Estimates, from a fitted model

For each compound: ML-estimated band gap [electron volts]; ML-estimated polycrystalline bulk modulus [gigapascals]
Cu1.85Ni0.15O: 2.4 117
Ge6MgN6Na4O6: 3.8 87
CdS0.42Te0.58: 1.5 50
Ag5AsCl2S4: 2.1 35.5
CsSn0.8Ge0.2Br3: 1.9 16.7
Na1.6Ag0.4Sn2Hg3S8: 2.1 33.3
orthorhombic Ba0.3Ni0.7CrO4 (space group Cmcm): 1.5 58
Sr0.999Ce0.001SnO3: 4.2 166
AlGeTe: 1.5 31.3
ClNbO2: 3.0 35.1
S9Sr3Ta2Zn: 1.8 63
O21Sm6Te3W: 3.6 152
Sr0.8Ba0.2Mo6S8: 0.59 71
Cr3Eu2O12: 1.9 59
La3SbTe5Br2: 1.0 37.2
monoclinic FeH3 (space group P21/c): 2.7 92
Ca3NbInAs2O12: 3.9 90
Gd0.6Nd0.4TaO4: 5.0 166
Au0.94Ga0.06Cl3: 1.8 12.9
Cs2.99Rb0.01Bi2Br9: 2.6 12.0
Ga1.76Cu0.24Se2.01: 1.7 49.2
LiCu3TiS3.6O0.4: 2.2 57
Cl6Na2S: 2.8 15.9
Li0.91Rb0.09NbSiO5: 4.2 86
F2Sc: 2.5 87
I3KNi: 1.5 16.0
tetragonal N4NiV (space group I41/amd): 1.0 140
LaMnO4: 1.7 107
InRbSe6Si2: 2.4 22.6
MgO6RuTm2: 1.0 167
CsTi0.66W1.34O6: 3.3 75
Ho0.9Nd0.1Zn3As3: 0.54 65